Surrogate-model predictions

When F4̄3m CdSe(100) on top of R3̄ ZnTiO₃(0001) is calculated with surrogate r²SCAN+rVV10, the interfacial work of separation is 0.8 J/m².